Learned estimates of DFT results for materials that may not exist (not calculations):

ML-r²SCAN+U and HSE06 run on Li₄BeF₆ in #9 finished: static dielectric constant = 4.95